## triclinic Bi₂CdAl₂Te₇ (P1̄), Te vacancy migration, ion charge: -2, path: the easiest
ML-r²SCAN+rVV10 on a learned potential's paths results
migration barrier: 1.1 eV

## tetragonal OsZrB (I4₁/amd), interstitial Os diffusion, path: the easiest
ML-r²SCAN on a learned potential's paths results
migration barrier: 0.9 eV

## HfC (Fm-3m), C migration by the vacancy mechanism, path: the easiest
ML-r²SCAN on a learned potential's paths results
migration barrier: 4.7 eV

## LaGaC (C2/m), C migration by the vacancy mechanism, path: the easiest
ML-r²SCAN on a learned potential's paths results
migration barrier: 2.0 eV

## ZrO2 (P42/mnm), O migration by the vacancy mechanism, charge: -2, path: the easiest
ML-r²SCAN on a learned potential's paths results
migration barrier: 1.1 eV

## triclinic ordered SrSe₀.₂₅S₀.₇₅ (P1̄), Sr vacancy migration, ion charge: 2, path: the easiest
ML-HSE06 on a learned potential's paths results
migration barrier: 1.6 eV

## monoclinic lithium iron dioxide (C2/m), interstitial Fe diffusion, ion charge: 2, path: the easiest
ML-HSE06 on a learned potential's paths results
migration barrier: 0.9 eV

## Li3Po2SbS8 (P222), Li migration by the vacancy mechanism, charge: 1, path: the easiest
ML-HSE06 on a learned potential's paths results
migration barrier: 0.5 eV

## MgGa2O4 (Cmcm), Mg migration by the vacancy mechanism, charge: 2, path: the easiest
ML-HSE06 on a learned potential's paths results
migration barrier: 1.1 eV

## monoclinic ReSrS₄ (C2/c), Sr vacancy migration, ion charge: 2, path: the easiest
ML-r²SCAN on a learned potential's paths results
migration barrier: 1.0 eV

## monoclinic Li₂CuN₄O₁₂ (P2₁/c), Li vacancy migration, ion charge: 1, path: the easiest
ML-HSE06 on a learned potential's paths results
migration barrier: 0.6 eV

## trigonal Ni₃CuSr₈Te₁₂ (P3̄m1), Sr vacancy migration, ion charge: 2, path: the easiest
ML-r²SCAN on a learned potential's paths results
migration barrier: 0.9 eV

## tetragonal ordered Sr₀.₇₅Ca₂.₂₅Zr₀.₂₅Ti₀.₇₅O₅ (I4̄m2), interstitial Ca diffusion, ion charge: 1, path: the easiest
ML-HSE06 on a learned potential's paths results
migration barrier: 0.8 eV

## rhombohedral LN (R3c), interstitial Li diffusion, ion charge: 1, path: the easiest
ML-r²SCAN on a learned potential's paths results
migration barrier: 0.8 eV

## orthorhombic BZO (Pnma), Ba vacancy migration, ion charge: 2, path: the easiest
ML-HSE06 on a learned potential's paths results
migration barrier: 3.5 eV

## orthorhombic bilayer calcium ruthenate (Ccce), interstitial O diffusion, path: the easiest
ML-r²SCAN on a learned potential's paths results
migration barrier: 1.2 eV

## cubic In₁₆Rh₇Sc₆ (Fm3̄m), interstitial In diffusion, path: the easiest
ML-r²SCAN on a learned potential's paths results
migration barrier: 1.1 eV

## monoclinic C₁₀H₂₁NO₃ (P2₁), C vacancy migration, ion charge: 2, path: the easiest
ML-HSE06 on a learned potential's paths results
migration barrier: 1.0 eV

## hexagonal lanthanum(III) hydroxide (P6₃/m), H vacancy migration, ion charge: 2, path: the easiest
ML-HSE06 on a learned potential's paths results
migration barrier: 0.5 eV

## Y3AlO6 (R-3), O migration by the vacancy mechanism, charge: -2, path: the easiest
ML-HSE06 on a learned potential's paths results
migration barrier: 0.8 eV

## orthorhombic CdLiNaCl₄ (Imma), Li vacancy migration, ion charge: 1, path: the easiest
ML-r²SCAN+rVV10 on a learned potential's paths results
migration barrier: 0.3 eV

## orthorhombic germanium(II) sulfide (Pnma), S vacancy migration, ion charge: -2, path: the easiest
ML-r²SCAN+rVV10 on a learned potential's paths results
migration barrier: 0.7 eV

## trigonal SnCsSb (P3m1), Sn vacancy migration, ion charge: 1, path: the easiest
ML-HSE06 on a learned potential's paths results
migration barrier: 0.9 eV

## Sc3ZrSb4 (Cmmm), Sc migration by the interstitial mechanism, charge: 3, path: the easiest
ML-r²SCAN+rVV10 on a learned potential's paths results
migration barrier: 1.0 eV

## tetragonal NiLa₅Ge₂ (I4/mcm), La vacancy migration, path: the easiest
ML-r²SCAN on a learned potential's paths results
migration barrier: 0.5 eV

## hexagonal strontium hexagallate (P6₃mc), Sr vacancy migration, ion charge: 2, path: the easiest
ML-r²SCAN on a learned potential's paths results
migration barrier: 3.2 eV

## V5Ge2C3 (R-3m), V migration by the vacancy mechanism, path: the easiest
ML-r²SCAN on a learned potential's paths results
migration barrier: 3.1 eV

## cubic disodium oxide (Fm3̄m), interstitial Na diffusion, ion charge: 1, path: the easiest
ML-HSE06 on a learned potential's paths results
migration barrier: 0.4 eV

## tetragonal magnesium difluoride (P4₂/mnm), Mg vacancy migration, ion charge: 2, path: the easiest
ML-r²SCAN on a learned potential's paths results
migration barrier: 1.1 eV

## CrNbN (P4/nmm), N migration by the vacancy mechanism, path: the easiest
ML-r²SCAN on a learned potential's paths results
migration barrier: 2.9 eV

## trigonal BiNiNb₂Se₂ (P31m), Se vacancy migration, path: the easiest
ML-r²SCAN on a learned potential's paths results
migration barrier: 1.9 eV

## tetragonal tungsten bronze Ta₅Ba₃O₁₅, O vacancy migration, path: the easiest
ML-r²SCAN+U on a learned potential's paths results
migration barrier: 1.7 eV